Machine-learning estimates, not calculations

| Compound | Symmetry | System | Functional | Remark | -2/-3 level relative to the VBM [eV] |
|---|---|---|---|---|---|
| monoclinic HfO2 | P21/c | Ag at a Hf site paired with a Mg_Hf substitution | ML-predicted HSE06 | shallow levels aren't counted | 1.72 |